ML estimates for real and hypothetical materials (not simulated directly):

Crystal, Symmetry, System, Theory, Remark, Result
Ba8MnZn3H24S18O6, P3, -, ML-r2SCAN+U, -, hole mass 9 m₀
ZrNbN2, I41/amd, "neutral Nb vacancy, Nb-rich", ML-r2SCAN meta-GGA, -, formation energy E_f 0.5 eV
Sr2Rh3PtSb4, P-4m2, (001) surface, "ML-BEEF-vdW, on RPBE's structures", -, BEEF-vdW hydrogen adsorption energy E_ads -0.1 eV
GaAs/In0.1875Ga0.8125As on Ge(110), -, -, ML-HSE06 with spin–orbit coupling, this method failed a lab check, valence band offset Ev(GaAs) − Ev(In0.1875Ga0.8125As) -0.1 eV
CdSe/AlAsSb (Sb fraction 0.75) heterojunction on GaSb(110), -, -, ML-HSE06 with spin–orbit coupling, this method failed a lab check, valence band offset Ev(CdSe) − Ev(AlAs0.25Sb0.75) -1.1 eV
GaAsSb (Sb fraction 0.0625)/InAlAs (In fraction 0.75) heterojunction on InP(001), -, -, ML-HSE06 with spin–orbit coupling, this method failed a lab check, valence band offset Ev(GaAs0.9375Sb0.0625) − Ev(In0.75Al0.25As) 0.3 eV
orthorhombic TiV2Pb, Ama2, -, ML-r2SCAN meta-GGA, -, K0 104 GPa
Sr2CaWO6, C2, -, ML-r2SCAN meta-GGA, -, "average LTC at 300 K excluding isotope scattering, from r2SCAN Boltzmann transport calculations 2.5 W m⁻¹ K⁻¹"
monoclinic HfO2, P21/c, substitutional Ta impurity at the Hf site, ML-r2SCAN meta-GGA, further charges may be stable, (+/0) defect level above the top of the valence band 4.4 eV
monoclinic HfS3, P21/m, substitutional I impurity at the S site, ML-r2SCAN+rVV10 with HSE06 band edges, further charges may be stable, (+/0) defect level above the top of the valence band 1.8 eV
amorphous arsenic-tellurium (63 at.% As and 37 at.% Te), -, -, ML-r2SCAN+rVV10, a learned potential made the glass, mass per unit volume 5.2 g cm⁻³
Pm-3m YbHg(110) on Fddd Sc2Se3(111), -, -, ML-r2SCAN+rVV10 with HSE06 band edges, this method failed a lab check, Ec − EF at the interface 0.1 eV
triclinic Tb3Dy3Ta2O14, P-1, -, ML-GW (G₀W₀@r2SCAN), 4f levels left out, predicted E_gap 5.9 eV
tetragonal Sr4FeO5, I4/m, (110) surface plane, ML-r2SCAN meta-GGA, -, γ_surf 0.7 J/m2
Be(0001)/BeAl2O4(101) stack, -, -, ML-r2SCAN+rVV10 with HSE06 band edges, -, Ec − EF at the interface 4.4 eV
Sn(100)/Pt2Si(100) stack, -, -, ML-r2SCAN+rVV10, this method failed a lab check, interfacial cleavage energy 2.0 J/m2